CoTe3MoAs (Imm2, orthorhombic)
functional: ML-r2SCAN+rVV10
wavelength (dip in reflectance): 548 nm

In4RhPd2 (Cm, monoclinic)
functional: ML-r2SCAN
wavelength (dip in reflectance): 473 nm

Ga2Pt2ScSr (P-3m1, trigonal)
functional: ML-r2SCAN
wavelength (dip in reflectance): 480 nm

ScMnNi2 (I4/mmm)
functional: ML-r2SCAN
wavelength (dip in reflectance): 472 nm

Rh2Ni12FeMg3 (C2/m, monoclinic)
functional: ML-r2SCAN
wavelength (dip in reflectance): 510 nm

Ru2CaGe (P4/mmm, tetragonal)
functional: ML-r2SCAN
wavelength (dip in reflectance): 514 nm

ZnNb2La3 (P4/mmm, tetragonal)
functional: ML-r2SCAN
wavelength (dip in reflectance): 545 nm

DyIrSi (P213)
functional: ML-r2SCAN
wavelength (dip in reflectance): 569 nm

AlHo3Ge (Pm-3m, cubic)
functional: ML-r2SCAN
wavelength (dip in reflectance): 492 nm

Sn2Cu4MgSc (P4/mmm, tetragonal)
functional: ML-r2SCAN
wavelength (dip in reflectance): 460 nm

Ag4ZnNi2Y (Immm, orthorhombic)
functional: ML-r2SCAN
wavelength (dip in reflectance): 523 nm

RhLiBaGe2 (I-4m2, tetragonal)
functional: ML-r2SCAN
wavelength (dip in reflectance): 539 nm

Zn2GaSnAs4 (I-42m)
functional: ML-r2SCAN
wavelength (dip in reflectance): 609 nm

CuHf2Ge2 (P4/mbm, tetragonal)
functional: ML-r2SCAN
wavelength (dip in reflectance): 534 nm

W9RhGaCr (Cmme, orthorhombic)
functional: ML-r2SCAN
wavelength (dip in reflectance): 438 nm

TlPr (Pm-3m, cubic)
functional: ML-r2SCAN
wavelength (dip in reflectance): 605 nm

Ti2UHfSiB (Cmcm, orthorhombic)
functional: ML-r2SCAN
wavelength (dip in reflectance): 478 nm

PrNiO2 (P4/mmm)
functional: ML-r2SCAN+U
wavelength (dip in reflectance): 595 nm

NiSrGe (P-6m2, hexagonal)
functional: ML-r2SCAN
wavelength (dip in reflectance): 533 nm

RhMoSi2 (P63/mmc, hexagonal)
functional: ML-r2SCAN
wavelength (dip in reflectance): 608 nm

La3Mg9Sc4Sn6Pd7 (P3m1)
functional: ML-r2SCAN
wavelength (dip in reflectance): 529 nm

CuZn3Tl2 (P-62c, hexagonal)
functional: ML-r2SCAN
wavelength (dip in reflectance): 563 nm

Al3PtY (Pnma, orthorhombic)
functional: ML-r2SCAN
wavelength (dip in reflectance): 510 nm

Al2Ga4Zn (P21/m, monoclinic)
functional: ML-r2SCAN
wavelength (dip in reflectance): 599 nm